Estimated by a model fitted to DFT

At the estimated r²SCAN+rVV10 level, the Ti(0001) [P6$_{3}$/mmc]/NbIr$_{3}$(100) [Pm$\bar{3}$m] interface shows an ideal work of separation (W$_{sep}$) of 6.7 J/m^2.

At the estimated r²SCAN+rVV10 level, the Co(10$\bar{1}$1) [P6$_{3}$/mmc]/TiRu(100) [Pm$\bar{3}$m] interface shows an ideal work of separation (W$_{sep}$) of 4.8 J/m^2.

According to estimated r²SCAN+rVV10, the LiO(11$\bar{2}$0) [P6$_{3}$/mmc]/LaAlO$_{3}$(110) [Pm$\bar{3}$m] interface has an ideal work of separation (W$_{sep}$) of 2.2 J/m^2.

At the estimated r²SCAN+rVV10 level, Pm-3m CsPbF3(100) on I4/mmm Ba3In2O6(001) shows an ideal work of separation (W$_{sep}$) of 0.6 J/m^2.

At the estimated r²SCAN+rVV10 level, the NiSb$_{2}$(101) [Pnnm]/LaOBr(001) [P4/nmm] interface (remark: this method failed a lab check: work of separation) shows an ideal work of separation (W$_{sep}$) of 0.2 J/m^2.

At the estimated r²SCAN+rVV10 level, the ZrTe$_{2}$(0001) [P$\bar{3}$m1]/NbRh$_{3}$(111) [Pm$\bar{3}$m] interface shows an ideal work of separation (W$_{sep}$) of 1.6 J/m^2.

At the estimated r²SCAN+rVV10 level, the CdF$_{2}$(110) [Fm$\bar{3}$m]/TiO$_{2}$(100) [P4$_{2}$/mnm] interface shows an ideal work of separation (W$_{sep}$) of 0.8 J/m^2.

According to estimated r²SCAN+rVV10, the Cd(0001)/V-terminated V$_{3}$Si(111) interface (remark: this method has passed no lab check, and failed one on pairs that react) has a separation work of 2.4 J/m^2.

At the estimated r²SCAN+rVV10 level, the Ti$_{3}$InN(111) [Pm$\bar{3}$m]/Bi$_{2}$Te$_{2}$Se(0001) [R$\bar{3}$m] interface (remark: this method failed a lab check: work of separation) shows an ideal work of separation (W$_{sep}$) of 1.6 J/m^2.

According to estimated r²SCAN+rVV10, the NbTe$_{4}$(110) [P4/mcc]/Cu$_{2}$ZnSiTe$_{4}$(103) [I$\bar{4}$2m] interface (remark: this method failed a lab check: work of separation) has an ideal work of separation (W$_{sep}$) of 0.4 J/m^2.

At the estimated r²SCAN+rVV10 level, the RbLuS$_{2}$(0001) [R$\bar{3}$m]/LaOF(001) [P4/nmm] interface shows an ideal work of separation (W$_{sep}$) of 0.2 J/m^2.

At the estimated r²SCAN+rVV10 level, the BaNbO$_{3}$(100) [Pm$\bar{3}$m]/PrPt$_{2}$(110) [Fd$\bar{3}$m] interface shows an ideal work of separation (W$_{sep}$) of 2.1 J/m^2.